Estimated by a model fitted to DFT

R3m GeTe(112̄0)/P3̄m1 MgI₂(0001) interface / surrogate r2SCAN+rVV10 / work of separation W_sep: 0.18 J/m2
P4/mcc TaTe4(100) on P42/ncm AuBr(001) / surrogate r2SCAN+rVV10 (remark: this method failed a lab check: work of separation) / work of separation W_sep: 0.21 J/m2
P2₁/c MoO₂(100)/P6/mmm YbSi₂(101̄1) interface / surrogate r2SCAN+rVV10 / work of separation W_sep: 1.51 J/m2
I-42m Cu2CdGeTe4(001) on Pm-3m SrZrO3(110) / surrogate r2SCAN+rVV10 / work of separation W_sep: 0.66 J/m2
P2₁/m TaSe₃(001)/Im3̄m Fe(111) interface / surrogate r2SCAN+rVV10 / work of separation W_sep: 2.3 J/m2
Fm3̄m TbAs(100)/F4̄3m TiNiSn(110) interface / surrogate r2SCAN+rVV10 (remark: this method failed a lab check: work of separation) / work of separation W_sep: 1.93 J/m2
Pm3̄m YbPd(110)/R3̄m CuAlO₂(011̄2) interface / surrogate r2SCAN+rVV10 (remark: this method failed a lab check: work of separation) / work of separation W_sep: 1.36 J/m2
R3̄m SnSb₂Te₄(0001)/F4̄3m BeSe(111)A interface / surrogate r2SCAN+rVV10 / work of separation W_sep: 0.27 J/m2